Values estimated by a neural network for materials that may not exist (not first-principles results):

At the ML-r2SCAN+rVV10 level, monolayer WSSe (S side down)/Ag(001) shows a Wad (unrelaxed) of 0.7 J/m^2.